Surrogate-model predictions

{"compound": "MgAg(111) on Sr4P2O(101)", "method": "ML-predicted r2SCAN+rVV10", "remark": "this method failed a lab check: work of separation", "work of separation [J m-2]": 1.28}
{"compound": "Cmcm CaTi2O4(001) on I4/mmm Ca2ZnN2(001)", "method": "ML-predicted r2SCAN+rVV10", "remark": "this method failed a lab check: work of separation", "work of separation [J m-2]": 1.28}
{"compound": "ε-GaSe(0001) on hexagonal ZnS(0001)A", "method": "ML-predicted r2SCAN+rVV10", "work of separation [J m-2]": 0.12}
{"compound": "Cmcm NiB(111) on Fm-3m TiN(100)", "method": "ML-predicted r2SCAN+rVV10", "work of separation [J m-2]": 1.88}